Surrogate-model predictions for real and hypothetical materials (not first-principles results).

[ML-r2SCAN+rVV10] KTaOCl4 in C2: electron effective mass mn* (density of states) = 4 m0